Rough figures, taken from calculations and perturbed at random

At the approximate HSE06 level, an extra N atom between lattice sites next to the P-on-N substitution in wurtzite GaN shows a binding energy (positive if they attract) (between neutral defects) of 0.04 eV.

At the approximate HSE06 level, the nearest-neighbour pair of a vacancy left by a missing Al atom and N on the O sublattice in θ-Al2O3 (remark: N_O–v_Al(-3) may not be converged; N_O–v_Al(-4) may not be converged; N_O–v_Al can rearrange into a lower defect) shows a ε(-3/-4) − E_V of 4.29 eV.

According to approximate HSE06, Al on Si moving with a neighbouring V_Si, q = 0 in Si in Fd-3m (diamond-cubic, unpaired electrons: 1) has a long-range migration barrier (in all three dimensions) of 1.55 eV.

According to approximate HSE06, the first-neighbour pair formed by Mg substituting for Hf and the Nb-on-Hf substitution in monoclinic HfO2 in P21/c (remark: the host may rearrange around Mg_Hf–Nb_Hf(+1)) has a ε(+1/-1) referenced to the valence band edge of 0.81 eV.

At the approximate HSE06 level, a vacancy of Al next to interstitial H in wurtzite AlN in P63mc shows a 0/-1 ionization level above the VBM of 2.33 eV.

At the approximate HSE06 level, a vacancy left by a missing C atom paired with one Si atom in place of a host C atom at nearest-neighbour distance in C in Fd-3m shows a neutral binding energy of 4.96 eV.

According to approximate HSE06, the F_O substitutional defect as a nearest neighbour of one La atom in place of a host Zr atom in HfZrO4 in Pc (an ordered alloy) (remark: F_O–La_Zr(-2) has rearranged away from the named sites; the host may rearrange around F_O–La_Zr(-2)) has a reaction energy gain for F_O(-1) + La_Zr(-1) → F_O–La_Zr(-2) of 0.71 eV.

According to approximate HSE06, a F_i interstitial beside silicon in place of one carbon atom in 4H-SiC in P63mc has a +1/-1 thermodynamic level (from VBM) of 1.16 eV.

At the approximate HSE06 level, Hf on Zr's site next to La on Zr's site in monoclinic ZrO2 in P21/c shows a binding energy at E_F = mid-gap of -0.19 eV.

At the approximate HSE06 level, In on Ga's site next to S on As's site in zinc-blende GaAs shows a pair binding energy (In_Ga(0) + S_As(+1) → In_Ga–S_As(+1)) of 0.26 eV.

At the approximate HSE06 level, a single Na atom replacing Cd as a nearest neighbour of substitutional Cl on the Te site in zinc-blende CdTe in F-43m shows a binding energy of the neutral pair of 2.35 eV.

According to approximate HSE06, Al on Y's site next to Zr on Y's site in cubic Y2O3 has a transition level above valence band (+1/0) of 5.16 eV.

At the approximate HSE06 level, C substituting for O beside a C atom occupying an O site in monoclinic Ga2O3 (remark: C_O–C_O(+6) may not be converged; C_O–C_O(+4) may not be converged; the host may rearrange around C_O–C_O(+4); the host may rearrange around C_O–C_O(+6)) shows a ε(+6/+4) referenced to the valence band edge of 0.49 eV.